Predictions of a model fitted to DFT for materials that may not exist (not simulated directly):

With ML-r2SCAN with HSE06 band edges, we obtain for an Er dopant on a Li site in Zn₂Li₃SbO₆ (space group C2/m) (growth conditions most conducive to defect formation) (remark: further charges may be stable) a formation energy at the VBM for charge state +2 of -4.17 eV.
Calculations on R-3m CaCN2(11-20) on Cmcm Ta3N5(110) with ML-r2SCAN+rVV10 yield a smallest cross-interface atomic separation of 2.17 Å.
With ML-HSE06 + spin-orbit coupling, we obtain for the interface of In₀.₂₅Ga₀.₇₅As₀.₃₁₂₅Sb₀.₆₈₇₅ with In₀.₆₂₅Al₀.₃₇₅As₀.₂₅P₀.₇₅ grown on InAs₀.₉₃₇₅Sb₀.₀₆₂₅(110) an estimated band gap E_g of In₀.₂₅Ga₀.₇₅As₀.₃₁₂₅Sb₀.₆₈₇₅ of 0.269 eV.
Calculations on BiPd₂P (space group P6₃/mmc) with ML-DFT (r2SCAN) yield a volume of 19.1 Å³ per atom.